| Crystal | Theory | Remark | Static dielectric constant |
|---|---|---|---|
| Hf0.57Ta0.43O0.886N0.886 glass | ML-DFT (r2SCAN) | a learned potential made the glass | 26 |
| (Ta2O5)0.923(HfO2)0.077 glass | ML-DFT (r2SCAN) | a learned potential made the glass | 19 |
| 33.6La2O3·23.8Y2O3·36.1BaO·6.6B2O3 glass | ML-DFT (r2SCAN) | a learned potential made the glass | 20 |
| 27.9K2O·27.1B2O3·45ZrO2 glass | ML-DFT (r2SCAN) | a learned potential made the glass | 10 |
| Si0.91Ba0.09O0.955N0.637 glass | ML-DFT (r2SCAN) | a learned potential made the glass | 6.8 |
| 60Sc2O3·40HfO2 glass | ML-DFT (r2SCAN) | a learned potential made the glass | 20 |
| 49.3In2O3·28.4SnO2·22.4TiO2 glass | ML-DFT (r2SCAN) | a learned potential made the glass | 17 |
| amorphous Ba36B27Al23Si14 oxide | ML-DFT (r2SCAN) | a learned potential made the glass | 9 |
| Si0.67Zr0.18Mg0.15O1.715N0.09 glass | ML-DFT (r2SCAN) | a learned potential made the glass | 7.1 |
| 70.3HfO2·12.7Ta2O5·8.5Al2O3·8.5ZrO2 glass | ML-DFT (r2SCAN) | a learned potential made the glass | 18 |
| amorphous Co56Si36Sr8 oxide | ML-DFT (r2SCAN) | a learned potential made the glass | 9 |
| amorphous Ba73Al15Nb12 oxide | ML-DFT (r2SCAN) | a learned potential made the glass | 16 |